Q: What does ML-r²SCAN give for a film of crystalline TaZr on a-HfO2, with 2 interfacial O atoms per nm² (remark: a learned potential made the glass; this method failed a lab check)?
A: The effective work function (EWF) is 3.64 eV.

Q: What does ML-r²SCAN give for a film of Mn3W on a-SiO2 (remark: a learned potential made the glass; this method failed a lab check)?
A: The effective work function (EWF) is 4.19 eV.

Q: What does ML-r²SCAN give for a film of TiPt on a-HfSiO4 (remark: a learned potential made the glass; this method failed a lab check)?
A: The effective work function (EWF) is 4.14 eV.

Task: estimate the ML-r²SCAN result for a film of Au3Ba on a-Al2O3 (remark: a learned potential made the glass; this method failed a lab check).
Answer: effective work function (EWF) 3.46 eV

Task: estimate the ML-r²SCAN result for Sc3Au on amorphous ZrO2 (remark: a learned potential made the glass; this method failed a lab check).
Answer: effective work function (EWF) 3.59 eV

Q: What does ML-r²SCAN give for a film of In3Ca on a-ZrO2, with 4.5 interfacial O atoms per nm² (remark: a learned potential made the glass; this method failed a lab check)?
A: The effective work function (EWF) is 4.08 eV.

Q: What does ML-r²SCAN give for a film of largely disordered IrSc on a-ZrO2 (remark: a learned potential made the glass; this method failed a lab check)?
A: The effective work function (EWF) is 3.65 eV.

Task: estimate the ML-r²SCAN result for a film of Al3Si on a-SiO2 (remark: a learned potential made the glass; this method failed a lab check).
Answer: effective work function (EWF) 3.90 eV

Task: estimate the ML-r²SCAN result for a film of Ru3Mo on a-ZrO2 (remark: a learned potential made the glass; this method failed a lab check).
Answer: effective work function (EWF) 4.36 eV

Task: estimate the ML-r²SCAN result for crystalline NbBaC2 on amorphous Al2O3 with 4.5 O/nm² between them (remark: a learned potential made the glass; this method failed a lab check).
Answer: effective work function (EWF) 3.48 eV

Task: estimate the ML-r²SCAN result for a film of Ga3Ni on a-HfO2, with 4.5 interfacial O atoms per nm² (remark: a learned potential made the glass; this method failed a lab check).
Answer: effective work function (EWF) 4.42 eV

Task: estimate the ML-r²SCAN result for crystalline V3NbN4 on amorphous HfSiO4 (remark: a learned potential made the glass; this method failed a lab check).
Answer: effective work function (EWF) 4.14 eV

Q: What does ML-r²SCAN give for a film of crystalline Ti3YN4 on a-HfO2 (remark: a learned potential made the glass; this method failed a lab check)?
A: The effective work function (EWF) is 3.54 eV.

Q: What does ML-r²SCAN give for a film of Al3Cd on a-Al2O3 (remark: a learned potential made the glass; this method failed a lab check)?
A: The effective work function (EWF) is 3.60 eV.

Task: estimate the ML-r²SCAN result for a film of crystalline Cr3Nb on a-HfO2, with 4.5 interfacial O atoms per nm² (remark: a learned potential made the glass; this method failed a lab check).
Answer: effective work function (EWF) 4.09 eV

Task: estimate the ML-r²SCAN result for a film of crystalline niobium nitride on a-HfSiO4 (remark: a learned potential made the glass; this method failed a lab check).
Answer: effective work function (EWF) 3.91 eV